Task: estimate the ML-r²SCAN+D3 result for Te₀.₇₅Ge₀.₁₆Se₀.₀₉ glass (remark: a learned potential made the glass).
Answer: ΔEf 0.06 eV/atom

Q: What does ML-r²SCAN+D3 give for S₀.₄₅Te₀.₂₉As₀.₂₆ glass (remark: a learned potential made the glass)?
A: The ΔEf is 0.01 eV/atom.

Q: What does ML-r2SCAN give for Si₀.₆₄Al₀.₃₁Ta₀.₀₅O₁.₈₇ glass (remark: a learned potential made the glass)?
A: The ΔEf is -2.95 eV/atom.

Q: What does ML-r²SCAN+D3 give for S₀.₄₇Ge₀.₂₇Se₀.₂₆ glass (remark: a learned potential made the glass)?
A: The ΔEf is -0.19 eV/atom.

Q: What does ML-r²SCAN+D3 give for Se₀.₅₄Te₀.₂₆Ge₀.₁Ga₀.₁ glass (remark: a learned potential made the glass)?
A: The ΔEf is -0.17 eV/atom.

Q: What does ML-r2SCAN give for amorphous Ga oxynitride with 17% N (remark: a learned potential made the glass)?
A: The ΔEf is -1.95 eV/atom.

Q: What does ML-r²SCAN+D3 give for Se₀.₇₁Si₀.₁₅Ge₀.₁S₀.₀₄ glass (remark: a learned potential made the glass)?
A: The ΔEf is -0.23 eV/atom.

Q: What does ML-r2SCAN give for Sr₀.₆₁Si₀.₃Y₀.₀₉O₁.₃₄ glass (remark: a learned potential made the glass)?
A: The ΔEf is -3.21 eV/atom.

Q: What does ML-r2SCAN give for amorphous Si54Al27Y19 oxynitride with 25% N (remark: a learned potential made the glass)?
A: The ΔEf is -2.62 eV/atom.

Task: estimate the ML-r2SCAN result for amorphous Si28.1Sc3.7Mg3.4Ti2.2O48.1N14.4 (remark: a learned potential made the glass).
Answer: ΔEf -2.51 eV/atom

Task: estimate the ML-r2SCAN result for Al₀.₅₇Mg₀.₃₁Si₀.₁₂O₁.₄₁ glass (remark: a learned potential made the glass).
Answer: ΔEf -3.03 eV/atom

Task: estimate the ML-r²SCAN+D3 result for Te₀.₄₇As₀.₃₂S₀.₂₁ glass (remark: a learned potential made the glass).
Answer: ΔEf 0.06 eV/atom

Task: estimate the ML-r2SCAN result for amorphous Si67Al33 oxynitride with 11% N (remark: a learned potential made the glass).
Answer: ΔEf -2.72 eV/atom

Q: What does ML-r²SCAN+D3 give for S₀.₃₉Ge₀.₂₅Ga₀.₂Se₀.₁₆ glass (remark: a learned potential made the glass)?
A: The ΔEf is -0.40 eV/atom.

Q: What does ML-r2SCAN give for Si₀.₆₄Y₀.₂₇Ta₀.₀₉O₁.₉₁ glass (remark: a learned potential made the glass)?
A: The ΔEf is -3.14 eV/atom.

Q: What does ML-r²SCAN+D3 give for As₀.₄₃S₀.₃Te₀.₁₉Ge₀.₀₈ glass (remark: a learned potential made the glass)?
A: The ΔEf is 0.00 eV/atom.